Estimates, from a fitted model

Here we consider Ti₂BSe, which has an ML-estimated shear modulus of 90 GPa.
# ML-estimated thermal conductivity κ of Rb₇Co₃AgBr₁₄: 0.55 W/(m K)
IIRC the ML-estimated electrical resistivity of Ca₃N is around 29.7 μΩ·cm.
ML-estimated maximum zone-centre phonon frequency of MnVS₃ is 409 cm⁻¹ at RT.
Thanks — so Ti4RuH6 (R-3c) has an ML-estimated c-axis length of 6.12 ångströms, right?
Update: LaNi₂P₁.₆Ge₀.₄ (I4/mmm, no. 139) ML-estimated Debye temperature is 360 K.
Example 2.3. NaPb₂I₅ has an ML-estimated band gap energy of 2.33 eV.
The ML-estimated linear thermal expansion coefficient of Ga0.62Fe1.38O3, for what it's worth, is 9 10⁻⁶/K.
Bear in mind that Na2B1.75P0.25Se7 has an ML-estimated band gap of 1.91 electron volts.
Assume the ML-estimated energy gap of K₂Te₀.₂₅S₀.₇₅ is 0.9 electronvolts.
MgSnP₂ has a room-temperature ML-estimated band-gap energy of 2.91 eV.
Slide 4: P₂Pd₃O₆ (R3̄c, no. 167) at a glance
ML-estimated a-axis lattice constant: 8.33 Å
The ML-estimated direct band-gap energy shown by Ba₂P₂Se₇ is 2.62 eV.
Key facts about Sn₀.₁₂Pb₀.₈₈Se₀.₇Te₀.₃ (Fm3̄m, no. 225)
• ML-estimated Debye temperature Θ_D: 184 K
In₁.₀₄Cu₀.₉₆Se₂.₃? ML-estimated band gap is 0.97 eV.
YTiSbO₆ / ML-estimated low-frequency dielectric constant / 19.3